Predictions of a model fitted to DFT for known or invented materials (not calculations):

a GaSb0.6875As0.3125/AlP heterostructure on InP(110) was studied in ML-HSE06 with spin–orbit coupling (remark: this method failed a lab check), where its ΔEc (AlP relative to GaAs0.3125Sb0.6875) equals -0.31 eV.

Within ML-HSE06 with spin–orbit coupling, Hg0.25Cd0.5Mg0.25S0.5Se0.375Te0.125/ZnTe on ZnTe(001) (remark: this method failed a lab check) is found to have a ΔEc (ZnTe relative to Hg0.25Cd0.5Mg0.25S0.5Se0.375Te0.125) of 1.36 eV.

Within ML-HSE06 with spin–orbit coupling, GaAs0.3125P0.6875/In0.4375Ga0.5625P on InP(001) (remark: this method failed a lab check) is found to have a ΔEc (In0.4375Ga0.5625P relative to GaAs0.3125P0.6875) of 0.09 eV.

an InAs/Zn0.625Mg0.375Se0.5625Te0.4375 heterostructure on InP(001) was studied in ML-HSE06 with spin–orbit coupling (remark: this method failed a lab check), where its ΔEc (Zn0.625Mg0.375Se0.5625Te0.4375 relative to InAs) equals 1.15 eV.

a Ga0.8125In0.1875P/AlP0.4375As0.5625 heterostructure on GaP0.75Sb0.25(001) was studied in ML-HSE06 with spin–orbit coupling (remark: this method failed a lab check), where its ΔEc (AlAs0.5625P0.4375 relative to In0.1875Ga0.8125P) equals -0.34 eV.

a Ge0.75Si0.25/Si0.46875Ge0.40625Sn0.125 heterostructure on ZnSe(001) was studied in ML-HSE06 with spin–orbit coupling (remark: this method failed a lab check), where its ΔEc (Si0.46875Ge0.40625Sn0.125 relative to Si0.25Ge0.75) equals -0.09 eV.

a Ge0.9375Si0.0625/Ge0.28125Si0.71875 heterostructure on Si(001) was studied in ML-HSE06 with spin–orbit coupling (remark: this method failed a lab check), where its ΔEc (Si0.71875Ge0.28125 relative to Si0.0625Ge0.9375) equals -0.27 eV.

an AlSb0.1875P0.8125/AlP0.125As0.875 heterostructure on Ge(110) was studied in ML-HSE06 with spin–orbit coupling (remark: this method failed a lab check), where its ΔEc (AlAs0.875P0.125 relative to AlP0.8125Sb0.1875) equals 0.20 eV.

Within ML-HSE06 with spin–orbit coupling, a Ge/Ge0.4375Si0.5625 heterostructure on GaAs(110) (remark: this method failed a lab check) is found to have a ΔEc (Si0.5625Ge0.4375 relative to Ge) of -0.18 eV.

a Ga0.6875In0.3125As/Al0.9375Ga0.0625As0.3125Sb0.6875 heterostructure on InP(001) was studied in ML-HSE06 with spin–orbit coupling (remark: this method failed a lab check), where its ΔEc (Al0.9375Ga0.0625As0.3125Sb0.6875 relative to In0.3125Ga0.6875As) equals 0.86 eV.

an In0.5625Al0.0625Ga0.375As/GaSb0.5P0.5 heterostructure on GaAs(001) was studied in ML-HSE06 with spin–orbit coupling (remark: this method failed a lab check), where its ΔEc (GaP0.5Sb0.5 relative to In0.5625Al0.0625Ga0.375As) equals 0.71 eV.

a Ga0.6875In0.3125P/Ga0.6875In0.3125As heterostructure on GaAs(110) was studied in ML-HSE06 with spin–orbit coupling (remark: this method failed a lab check), where its ΔEc (In0.3125Ga0.6875As relative to In0.3125Ga0.6875P) equals -0.45 eV.

a Ga0.5In0.5As/GaSb0.75As0.25 heterostructure on InAs0.4375P0.5625(110) was studied in ML-HSE06 with spin–orbit coupling (remark: this method failed a lab check), where its ΔEc (GaAs0.25Sb0.75 relative to In0.5Ga0.5As) equals 0.68 eV.

an Al0.6875In0.3125As/GaP0.6875As0.3125 heterostructure on Al0.125Ga0.875P(001) was studied in ML-HSE06 with spin–orbit coupling (remark: this method failed a lab check), where its ΔEc (GaAs0.3125P0.6875 relative to In0.3125Al0.6875As) equals 0.49 eV.

Within ML-HSE06 with spin–orbit coupling, a GaAs/In0.75Al0.25As0.4375P0.5625 heterostructure on InP(001) (remark: this method failed a lab check) is found to have a ΔEc (In0.75Al0.25As0.4375P0.5625 relative to GaAs) of 0.21 eV.

Within ML-HSE06 with spin–orbit coupling, Hg0.0625Mg0.9375S/Al0.3125Ga0.6875P0.6875Sb0.3125 on GaAs(110) (remark: this method failed a lab check) is found to have a ΔEc (Al0.3125Ga0.6875P0.6875Sb0.3125 relative to Hg0.0625Mg0.9375S) of 0.09 eV.